# Output of a DFT surrogate for possibly hypothetical materials (not simulated directly)

At the ML-r²SCAN level, Na2SiO3(100) surface (No. 36) shows a surface energy per unit area of 0.54 J/m^2.

According to ML-r2SCAN+rVV10 with HSE06 band edges, NiAl(110) on LaGaO3(120) (orthorhombic perovskite structure) has a Schottky barrier height for electrons of 2.13 eV.

At the ML-r2SCAN+rVV10 level, amorphous In74Ti26 oxide (remark: a learned potential made the glass) shows a ρ of 6.20 g/cc.

According to ML-r²SCAN, amorphous B84Ta8P8 oxynitride with 50% N (remark: a learned potential made the glass) has a zero-frequency dielectric constant of 5.82.